Substitutional N on the O site (N_O) in xenotime TbPO4 was studied in ML-r²SCAN with HSE06 band edges (remark: further charges may be stable; 4f levels left out), where its transition level above valence band (+1/0) equals 1.4 eV.
An interstitial H atom (H_i) in MgBaSe2 [P3m1] was studied in ML-r²SCAN+rVV10 with HSE06 band edges (remark: further charges may be stable), where its transition level above valence band (+1/0) equals 1.6 eV.
Si on Cd's site in Cu2CdSnS4 [I-42m] was studied in ML-DD-RSH-CAM (remark: further charges may be stable), where its transition level above valence band (+1/0) equals 1.2 eV.
Substitutional Nb on the Al site (Nb_Al) in pyrope (Mg3Al2Si3O12) was studied in ML-HSE06 (remark: further charges may be stable), where its transition level above valence band (+1/0) equals 4.5 eV.
Within ML-DD-RSH-CAM, substitutional Zn on the Nb site (Zn_Nb) in CuNbS3 [Pnma] (remark: further charges may be stable) is found to have a transition level above valence band (+1/0) of 0.3 eV.
Within ML-r²SCAN+rVV10 with HSE06 band edges, an interstitial H atom (H_i) in Bi2Te2Se [R-3m] (remark: further charges may be stable) is found to have a transition level above valence band (+1/0) of 0.7 eV.
Substitutional Eu on the Zn site (Eu_Zn) in ordered Cd0.125Zn0.875Se [F-43m] was studied in ML-r²SCAN with HSE06 band edges (remark: further charges may be stable), where its transition level above valence band (+1/0) equals 0.6 eV.
Substitutional Sc on the Cd site (Sc_Cd) in MgCd5S6 [C2/m] was studied in ML-HSE06 (remark: further charges may be stable), where its transition level above valence band (+1/0) equals 1.6 eV.